compound  symmetry  functional  estimated E_onset − E_g [eV]
AuCrNpS4  #74  ML-r2SCAN shifted to the HSE06 gap  0.160
Ba2SrMg3Te6  #197  ML-r2SCAN+rVV10 shifted to the HSE06 gap  0.523
Na2HfCl6  #148  ML-r2SCAN+rVV10 shifted to the HSE06 gap  0.109
CrSnO4  P212121  ML-r2SCAN+U shifted to the HSE06 gap  0.090
Rb2TlRuBr6  #225  ML-r2SCAN+U+rVV10 shifted to the HSE06 gap  0.205
BaSrGeMoO6  #2  ML-r2SCAN shifted to the HSE06 gap  0.427
A-site-ordered spinel CuInCr4Se8  -  ML-r2SCAN shifted to the HSE06 gap  0.342
Cu2V2O7  #12  ML-r2SCAN shifted to the HSE06 gap  0.119
C9H9Cl3N4O4  #2  ML-r2SCAN+rVV10 shifted to the HSE06 gap  0.060
Pb2V3Se9  P1  ML-r2SCAN+U shifted to the HSE06 gap  0.127
C10H10N4O2  C2/c  ML-r2SCAN+rVV10 shifted to the HSE06 gap  0.063
C12H9FOGe2  P21  ML-r2SCAN+rVV10 shifted to the HSE06 gap  0.054
C36H28ZnN2O2  #2  ML-r2SCAN+rVV10 shifted to the HSE06 gap  0.039
KTiPdS2F3  P21/m  ML-r2SCAN shifted to the HSE06 gap  0.192
BaCu(SeO3)2  C2/c  ML-r2SCAN shifted to the HSE06 gap  0.028
Pb3(AsO4)2  R-3m  ML-r2SCAN shifted to the HSE06 gap with spin–orbit coupling  0.136
Tl2KVBr6  Fm-3m  ML-r2SCAN+U+rVV10 shifted to the HSE06 gap  0.354
CsK2Ca2F7  #139  ML-r2SCAN+rVV10 shifted to the HSE06 gap  0.199
Ge7H15NO3  #4  ML-r2SCAN+rVV10 shifted to the HSE06 gap  0.135
KTlSiS4  P21  ML-r2SCAN+rVV10 shifted to the HSE06 gap  0.254
Ba2Bi10O17  #1  ML-r2SCAN+rVV10 shifted to the HSE06 gap  0.175
Ra2ZnCoO2Te2  #156  ML-r2SCAN+rVV10 shifted to the HSE06 gap  0.160
HgV2S6  #61  ML-r2SCAN shifted to the HSE06 gap  0.104
C14H13NOS  #4  ML-r2SCAN+rVV10 shifted to the HSE06 gap  0.050
CHCl3  #62  ML-r2SCAN+rVV10 shifted to the HSE06 gap  0.170
NiPd3Se4  #84  ML-r2SCAN shifted to the HSE06 gap  0.270
Sr2PN3  #64  ML-r2SCAN shifted to the HSE06 gap  0.384
FrNiCrCl6  #74  ML-r2SCAN+U shifted to the HSE06 gap  0.171
KTlBr4  #88  ML-r2SCAN+rVV10 shifted to the HSE06 gap  0.052
BaZnTi2O6  C2/c  ML-r2SCAN shifted to the HSE06 gap  0.109
PbBi2S2O9  #139  ML-r2SCAN shifted to the HSE06 gap  0.280
Tl2CdBr2F2  #139  ML-r2SCAN+rVV10 shifted to the HSE06 gap  0.447